Output of a DFT surrogate for real and hypothetical materials (not simulated directly):

BaMgCoN2 (C2/m) was studied in ML-HSE06 hybrid DFT, where its electronic dielectric constant equals 6.4.
BaNaCuF6 (P312) was studied in ML-r2SCAN meta-GGA, where its CBM effective mass equals 36 m_e.
Within ML-HSE06 hybrid DFT, a nitrogen-on-oxygen substitution (N_{O}) in Sr2V2O7 (strontium pyrovanadate) (C2/m) (remark: further charges may be stable) is found to have a donor level (+/0) above Ev of 1.7 eV.
The (110) surface of Ca3Mg (P4/mmm) was studied in ML-r2SCAN meta-GGA, where its work function φ equals 3.0 eV.
Within ML-r²SCAN+U, CaAm2Cr2Co2O12 (C2) is found to have a CBM effective mass of 6 m_e.
Pt(111) on YF3(001) (β-YF3 structure) was studied in ML-r²SCAN+rVV10 with HSE06 band edges, where its n-type Schottky barrier height equals 5.5 eV.
monolayer ZrS3 on Rh(110) was studied in ML-r²SCAN+rVV10 with HSE06 band edges (remark: this method failed a lab check), where its n-type Schottky barrier height equals 0.4 eV.
K2GeTe3 (P21) was studied in ML-r²SCAN and r²SCAN+rVV10, where its electronic dielectric constant equals 5.8.
Within ML-r²SCAN with HSE06 band edges, a vanadium-on-calcium substitution in Ca3SiO (Imma) (optimal growth conditions for forming the defect) (remark: further charges may be stable) is found to have a formation energy (EF = Eg/2) of 2.0 eV.
Within ML-r²SCAN+rVV10 with HSE06 band edges, PtIn2(111) [Fm-3m] on top of AlN(11-20) [P6_3mc], coincidence cell 2 (remark: this method failed a lab check) is found to have an n-type Schottky barrier height of 2.9 eV.
Within ML-r²SCAN+rVV10 with HSE06 band edges, Cu(111) deposited on NaTaO3(010) is found to have an n-type Schottky barrier height of 0.6 eV.
Within ML-r²SCAN+rVV10, a-(Al2O3)0.324(ZrO2)0.561(Nb2O5)0.115 (remark: a learned potential made the glass) is found to have an energy of formation from the elements of -3.3 eV atom⁻¹.
Within ML-r2SCAN meta-GGA, LaZr2Ge2 (I4/mmm) is found to have a bulk resistivity at room temperature of 52 micro-ohm cm.
Within ML-r²SCAN with hybrid band edges, the interface between Hf0.6Zn0.4O0.97N0.42 and 4H-SiC (remark: a learned potential made the glass; this method failed a lab check) is found to have a conduction band offset ΔEc (positive if lower in 4H-SiC) of -0.2 eV.
Within ML-r2SCAN meta-GGA, largely disordered HfY on amorphous Al2O3 with 2 O/nm² between them (remark: a learned potential made the glass) is found to have an unrelaxed work of adhesion of 4.3 J/m2.
Within ML-r2SCAN meta-GGA, the Ca3Zr2NbN6 (131) surface (C2/m) is found to have a surface energy of 1.0 J/m2.